Estimates, from a fitted model

# ML-estimated elastic constant C44 [GPa]; ML-estimated formation enthalpy [eV/atom]; ML-estimated volume modulus [GPa]; ML-estimated volume per atom [Å³]
Zr₀.₉Eu₀.₁O₁.₉₀₉ is 74, -3.78, 178, 11.85
Be2 Mg3 is 32.1, 0.04, 54, 16.26
TlCd₀.₉Ba₀.₁F₃ is 17.3, -2.25, 52, 17.17
Ge3W5 is 89, 0.03, 261, 15.02
Pd0.97Rh0.03 is 77, 0.00, 193, 14.86
Ga₁.₉₈Si₀.₀₂ is 39.4, -0.05, 61, 19.29
Hf3 Sb1 is 50.1, -0.52, 118, 21.6
As1 Er1 O4 is 65, -2.72, 144, 12.83
Cs3FeV2O8 is 16.6, -2.30, 42.0, 18.33
Ga2 Mo1 is 75, -0.17, 148, 15.43
F6 Li2 Re1 is 31.2, -2.70, 51, 11.11
Zr(WS4)2 is 15.7, -0.76, 24.6, 25.7
F₂ is 1.66, -0.22, 4.01, 15.15
Fe₀.₃₇Ni₀.₆₃ is 117, -0.08, 177, 11.38
Br10 I1 Na1 Nb2 is 6.8, -1.03, 11.8, 32.4
Ge0.8Sn0.2 is 46.6, 0.02, 70, 24.6